Values estimated by a neural network for real and hypothetical materials

formula & space group & method & result \\
\hline
AlVO$_{4}$ (aluminium orthovanadate) & P2/c, No. 13 & ML-r2SCAN+U and HSE06 & electronic permittivity 5.44 \\
BaLaCuO$_{5}$B & P4bm, No. 100 & ML-r2SCAN and HSE06 & electronic permittivity 4.08 \\
Pb$_{3}$NiMn$_{9}$Ba$_{11}$O$_{33}$ & C2/c, No. 15 & ML-HSE06 hybrid DFT & electronic permittivity 4.75 \\
InLuO$_{3}$ & Pnma, No. 62 & ML-r2SCAN meta-GGA & electronic permittivity 4.35 \\
CuSrRb$_{2}$F$_{6}$ & C2/m, No. 12 & ML-HSE06 hybrid DFT & electronic permittivity 2.09 \\
TiSrBaF$_{6}$ & Pc, No. 7 & ML-HSE06 hybrid DFT & electronic permittivity 2.35 \\
NiMg$_{3}$O$_{4}$ & Pmmn, No. 59 & ML-HSE06 hybrid DFT & electronic permittivity 3.46 \\
TiZnCu$_{2}$OS$_{3}$ & P$\bar{1}$, No. 2 & ML-HSE06 hybrid DFT & electronic permittivity 7.21 \\
NiZn$_{2}$O$_{3}$ & P2$_{1}$/c, No. 14 & ML-r2SCAN+U and HSE06 & electronic permittivity 4.40 \\
K3La2YI12 & Pnma & ML-r2SCAN and r2SCAN+rVV10 & electronic permittivity 3.90 \\
K$_{2}$C$_{6}$O$_{4}$Br$_{2}$·2H$_{2}$O & P2$_{1}$/c, No. 14 & ML-r2SCAN and r2SCAN+rVV10 & electronic permittivity 3.23 \\
NiV$_{2}$TaNaO$_{9}$ & P$\bar{1}$, No. 2 & ML-HSE06 hybrid DFT & electronic permittivity 3.98 \\
CeCr3In2Te3S18 & P3 & ML-r2SCAN+U and HSE06 & electronic permittivity 7.56 \\
CH$_{4}$BaN$_{6}$O$_{4}$ & P2$_{1}$/c, No. 14 & ML-r2SCAN and r2SCAN+rVV10 & electronic permittivity 2.83 \\
K3CaUBr8 & R-3m & ML-r2SCAN+U+rVV10 and HSE06 & electronic permittivity 2.75 \\
CoKS$_{2}$ & P$\bar{3}$m1, No. 164 & ML-r2SCAN meta-GGA & electronic permittivity 8.4 \\
Ca$_{2}$OPo & P4/nmm, No. 129 & ML-HSE06 hybrid DFT & electronic permittivity 5.70 \\
Sr2(AsO4)Cl & P1 & ML-HSE06 hybrid DFT & electronic permittivity 2.81 \\
Mg3Zn4Cd2Se6S3 & C2 & ML-HSEsol & electronic permittivity 5.17 \\
CeTl$_{3}$Br$_{6}$ & P2$_{1}$/c, No. 14 & ML-HSE06 hybrid DFT & electronic permittivity 3.65 \\
AlK$_{2}$CsO$_{3}$ & C2/m, No. 12 & ML-r2SCAN meta-GGA & electronic permittivity by r2SCAN 2.81 \\
Nb$_{3}$VO$_{22}$S$_{4}$ & P2, No. 3 & ML-r2SCAN meta-GGA & electronic permittivity by r2SCAN 3.59 \\
Pt$_{5}$SeS$_{11}$ & R$\bar{3}$m, No. 166 & ML-HSE06 hybrid DFT & electronic permittivity 12.0 \\
TaRhMg$_{2}$O$_{6}$ & P6$_{3}$/mmc, No. 194 & ML-r2SCAN meta-GGA & electronic permittivity 4.91 \\
Ce$_{2}$CsHO$_{3}$ & Immm, No. 71 & ML-r2SCAN+U and HSE06 & electronic permittivity 4.03 \\
InScHg$_{2}$S$_{4}$ & I$\bar{4}$, No. 82 & ML-HSE06 hybrid DFT & electronic permittivity 6.67 \\
PbSiTeO$_{6}$ & P312, No. 149 & ML-HSE06, on the structure from r2SCAN & electronic permittivity 3.81 \\
ordered Ba$_{0.5}$Ca$_{0.5}$O$_2$ & P$\bar{1}$ & ML-HSE06 hybrid DFT & electronic permittivity 3.12 \\
TlRb$_{5}$O$_{4}$ & Cm, No. 8 & ML-r2SCAN meta-GGA & electronic permittivity by r2SCAN 3.25 \\
Ti$_{12}$La$_{14}$O$_{45}$ & P$\bar{3}$, No. 147 & ML-r2SCANh & electronic permittivity 5.14 \\
W$_{4}$FeMnO$_{10}$ & Pbcn, No. 60 & ML-HSE06 hybrid DFT & electronic permittivity 6.27 \\
CoY$_{2}$OF$_{10}$ & P3m1, No. 156 & ML-r2SCAN+U+rVV10 and HSE06 & electronic permittivity 2.80 \\